VGe₂/BAs(110) interface by ML-r2SCAN with HSE06 band edges (remark: this method failed a lab check) -> barrier height Φ_Bn 1.46 eV
SnAg₂SrSe₄ (I222, orthorhombic) by ML-r2SCAN+rVV10 -> predicted band gap 0.21 eV
VBaO₃ (I4/mcm, tetragonal) by ML-r2SCAN+U (remark: without LO-TO splitting) -> highest optical phonon frequency at Γ 689 1/cm
C9H12Se8Zn (P-1) by ML-r2SCAN+rVV10 -> bulk modulus 11.7 GPa
HgCaO2 (R-3m), (10-14) surface, from the bulk band edges by ML-DFT-HSE06 -> ionisation energy 6.08 eV
SnAl₂Th (P2₁/c, monoclinic) by ML-DFT-r2SCAN -> formation enthalpy -0.39 eV atom⁻¹
interface of BaTiO₃ with LaAlₓSc₁₋ₓO₃ (x = 0.5), pseudomorphic on Ba₀.₅Ca₀.₅Hf₀.₅Ti₀.₅O₃(001) by an ML model of a dielectric-dependent hybrid with spin–orbit coupling (remark: this method failed a lab check) -> valence band lineup (BaTiO₃ measured from LaAl₀.₅Sc₀.₅O₃) 0.32 eV
amorphous La73Si17Ta10 oxynitride with 31% N by ML-r2SCAN+rVV10 (remark: a learned potential made the glass) -> mass per unit volume 6.18 g/cm³
Sc₂AuAgO₄ (P2/m, monoclinic) by ML-DFT-r2SCAN -> effective mass of a hole (m*_h) 0.99 m_0
film of tetragonal NbTe₄(100) on TiO₂(110) [P4₂/mnm] by ML-r2SCAN+rVV10 with HSE06 band edges (remark: this method failed a lab check) -> barrier height Φ_Bn 0.64 eV
BaMg(TiO3)2 (P21/m), Mg on Ba's site, in the growth that favours it most by ML-r2SCAN with HSE06 band edges (remark: further charges may be stable) -> defect formation energy at mid-gap 1.63 eV
Y8Al7Ga8Ag (P2/m), (100) surface by an ML model of the study of adsorption in HSE06+D4 (starting from r2SCAN's structures) -> ΔE_ads of H (HSE06-D4) -0.65 eV
CdCa₄S₅ (R3m, rhombohedral) by ML-r2SCAN+rVV10 -> r2SCAN-BTE orientationally averaged lattice thermal conductivity at 300 K in the isotopically pure limit 5.3 W m-1 K-1
Ag3Bi3AlS8 (I4cm) by ML-DFT-r2SCAN -> predicted band gap 0.00 eV
monolayer SnS supported on Zn(10-10) by ML-r2SCAN+rVV10 -> unrelaxed work of separation W_sep 0.52 J m-2
CrSnO₄In (Pnma, orthorhombic) by ML-r2SCAN+U -> electron effective mass 0.67 m_0
C₃Sb₅As (R-3m, rhombohedral) by ML-DFT-r2SCAN -> unscreened plasma frequency 3.20 eV
Li₄PoO₄ (Cmcm, orthorhombic) by ML-DFT-HSE06 -> predicted band gap 3.34 eV
Cd3Ti on amorphous ZrO2 by ML-DFT-r2SCAN (remark: a learned potential made the glass) -> unrelaxed work of separation 1.64 J m-2
CrTa₅N₆ (1 0 -1) (C2/m, monoclinic) by ML-DFT-r2SCAN -> E_surf 1.64 J m-2
FeLaO₃ (Ibca, orthorhombic), neutral vacancy on the O sublattice, oxygen chemical potential at its upper limit by ML-DFT-r2SCAN -> E_f 4.28 eV
Al(111)–Y-terminated YB₂(11−21) interface by ML-r2SCAN+rVV10 (remark: this method failed a lab check) -> work of separation (WoS) 2.00 J m-2
PH₁₄N₇ (P2₁/c, monoclinic) by ML-r2SCAN+rVV10 -> electron effective mass 0.57 m_0
SiAs (C2/m, monoclinic) by ML-r2SCAN+D4 -> r2SCAN-BTE orientationally averaged lattice thermal conductivity at 300 K in the isotopically pure limit 26.4 W m-1 K-1